These calculated values have been blurred a little, so none is exact

We ran approximate HSE06 on S replacing C neighboring P replacing C in 4H-carborundum (space group P6<sub>3</sub>mc) and found that its binding energy (positive if bound) for E<sub>F</sub> at the VBM is -0.95 eV. When Sr replacing Hf neighboring Si replacing Hf in monoclinic hafnium(IV) oxide (space group P2<sub>1</sub>/c) is calculated with approximate HSE06 (remark: the host may rearrange around Si_Hf–Sr_Hf(+1); a lower state of Si_Hf–Sr_Hf(+1) may be missing; the host may rearrange around Sr_Hf(0)), the binding energy (positive if bound) for Si<sub>Hf</sub><sup>•</sup> + Sr<sub>Hf</sub><sup>×</sup> → (Si<sub>Hf</sub>–Sr<sub>Hf</sub>)<sup>•</sup> is 1.46 eV. We ran approximate HSE06 on a Zr vacancy neighboring W replacing Hf in hafnium zirconate (space group Pc) (alloy with ordered site occupancy) (remark: the host may rearrange around W_Hf–v_Zr(+1); a level of W_Hf–v_Zr may be missing) and found that its (0/+1) CTL above the VBM is 1.49 eV. When Zr replacing Al neighboring Si replacing Al in corundum (aluminum(III) oxide) is calculated with approximate HSE06, the binding energy (positive if bound) for E<sub>F</sub> at the VBM is -0.83 eV. We ran approximate HSE06 on a Zn substitutional neighboring a Pt substitutional in diamond cubic elemental silicon (space group Fd-3m) and found that its binding energy (positive if bound) for neutral defects is 1.89 eV. When S replacing O neighboring F replacing O in alpha-quartz silicon(IV) oxide (space group P3<sub>2</sub>21) is calculated with approximate HSE06 (remark: F_O–S_O(+1) has rearranged away from the named sites), the binding energy (positive if bound) for F<sub>O</sub><sup>•</sup> + S<sub>O</sub><sup>×</sup> → (F<sub>O</sub>–S<sub>O</sub>)<sup>•</sup> is 0.64 eV. We ran approximate HSE06 on Fe replacing Ga neighboring F replacing O in β-gallium sesquioxide (space group C2/m) and found that its (+1/+2) CTL above the VBM is 0.75 eV.